Estimates from a network trained on simulations for possibly hypothetical materials (not first-principles results)

[ML-r²SCAN] a-Ba0.5La0.5O1.25 (remark: a learned potential made the glass): static dielectric constant ε_0 = 20.4
[ML-r²SCAN] a-Nb0.76Sn0.14Ge0.1Ox (remark: a learned potential made the glass): static dielectric constant ε_0 = 19.1